Rough figures, taken from calculations and perturbed at random

compound, symmetry, system, functional, remark, result
YF3, -, "mobile interstitial Ru, q = +1, orthorhombic, unpaired electrons: 1", approximate r2SCAN, -, migration barrier (along [0 1 0]) 1.34 eV
Si, Fd-3m, "diffusing N interstitials carrying total charge +1, diamond-cubic", approximate r2SCAN, "The lowest form's or the saddle's largest moves, in the smaller cell and then in HSE06, add up to over 0.8 Å, so HSE06's value is less sure", energy barrier for diffusion (excluding formation) (along [0 1 1]) 0.86 eV
wurtzite ZnO, -, Br atom at an interstitial site with charge +1, approximate HSE06, "In r2SCAN a form with the displaced host atom further from the guest, or the host further rearranged, lies up to 0.2 eV below the lowest compact form", migration enthalpy (within the (0 0 1) plane) 0.12 eV
BeO, P63mc, "Ga on the Be site paired with a Be vacancy with charge -1, wurtzite", approximate r2SCAN, -, activation energy for migration (within the (0 0 1) plane) 1.96 eV
TiO2, -, "interstitially diffusing Zr [+4], rutile", approximate r2SCAN, "In r2SCAN a form with the displaced host atom further from the guest, or the host further rearranged, lies up to 0.5 eV below the lowest compact form", migration enthalpy (along [0 0 1]) 1.41 eV
rhombohedral YOF, -, substitutional B on the Y sublattice diffusing with a Y vacancy [-3], approximate r2SCAN, "The lowest form's or the saddle's largest moves, in the smaller cell and then in HSE06, add up to over 0.8 Å, so HSE06's value is less sure", migration barrier (within the (0 0 1) plane) 3.11 eV
MgO, -, "Cl interstitial in charge state -1, rock-salt", approximate r2SCAN, -, activation energy for migration (in all three dimensions) 1.1 eV
wurtzite GaN, -, diffusing Mg interstitials [+2], approximate HSE06, -, migration barrier (in all three dimensions) 2.14 eV
θ-Al2O3, -, +1 state of Cl_O + V_O complex, approximate HSE06, At the highest saddle the closed shell isn't the lowest electronic state, energy barrier for diffusion (excluding formation) (along [0 1 0]) 4.89 eV
ZnS, F-43m, "Hf on interstitial sites in the +2 charge state, zinc-blende", approximate r2SCAN, -, energy barrier for diffusion (excluding formation) (in all three dimensions) 0.85 eV
fluorite-type CoSi2, -, vacancy-mediated Ti_Co (V_Co partner), approximate r2SCAN, -, migration barrier (in all three dimensions) 3.7 eV
SiC, -, "P on Si moving with a neighbouring V_Si in charge state 0, 3C, unpaired electrons: 1", approximate r2SCAN, -, kinetic barrier to long-range diffusion (in all three dimensions) 4.31 eV